Compound  Space group  System  Method  Remark  Result
Pm-3m SrHg(110) on I4/mmm Sr4As2O(001)  -  -  ML-r2SCAN+rVV10  this method failed a lab check  ideal work of separation 0.76 J m-2
Sr<sub>2</sub>Si<sub>3</sub>HgS<sub>9</sub>  Pnn2  -  ML-DFT-r2SCAN  -  directionally averaged lattice thermal conductivity κ<sub>l</sub> at 300 K for a monoisotopic composition (Peierls–Boltzmann equation, r2SCAN) 0.58 W/m-K
BeCu on O-terminated diamond(001)  -  -  ML-DFT-r2SCAN  -  interface energy per unit area -4.62 J m-2
Ba2Al19Ag3Pd4  R-3m  -  ML-DFT-r2SCAN  without LO-TO splitting  highest optical phonon frequency at Γ 375 cm⁻¹
Ca(111)–WSi<sub>2</sub>(101) (molybdenum disilicide structure) interface  -  -  ML-r2SCAN+rVV10  this method failed a lab check  ideal work of separation 2.51 J m-2
Cs<sub>2</sub>ScInO<sub>4</sub> (cesium scandium indium oxide)  P-3m1  In<sub>Cs</sub>  ML-r2SCAN with HSE06 band edges  further charges may be stable  donor level (1+/0) above E<sub>v</sub> 2.03 eV
In<sub>0.6875</sub>Al<sub>0.3125</sub>As<sub>0.8125</sub>P<sub>0.1875</sub>/In<sub>x</sub>Al<sub>1−x</sub>As (x = 0.3125) heterojunction (substrate: GaP<sub>0.0625</sub>Sb<sub>0.9375</sub>(001))  -  -  ML-HSE06 with spin–orbit coupling  this method failed a lab check  band offset CBM(In<sub>0.3125</sub>Al<sub>0.6875</sub>As) − CBM(In<sub>0.6875</sub>Al<sub>0.3125</sub>As<sub>0.8125</sub>P<sub>0.1875</sub>) 0.41 eV
LiSn<sub>4</sub>Se<sub>4</sub>S<sub>4</sub>(210) surface  F-43m  -  ML-DFT-r2SCAN  -  WF 4.97 eV
Hf<sub>2</sub>Si(101)/Ge<sub>2</sub>Sb<sub>2</sub>Te<sub>5</sub>(0001) junction  -  -  ML-r2SCAN+rVV10  this method failed a lab check  ideal work of separation 1.65 J m-2
Pnnm NiSb2(101) on P63/mmc Mg(10-10)  -  -  ML-r2SCAN+rVV10  this method failed a lab check  ideal work of separation 1.51 J m-2
RaSn(CuO<sub>3</sub>)F<sub>2</sub>  P-62c  -  ML-DFT-r2SCAN  -  predicted electronic band gap 1.12 eV
Si–Al–O glass (20.1 at.% Si, 15.8 at.% Al and 64 at.% O)  -  -  ML-DFT-HSE06  a learned potential made the glass  predicted band gap including tail states 5.78 eV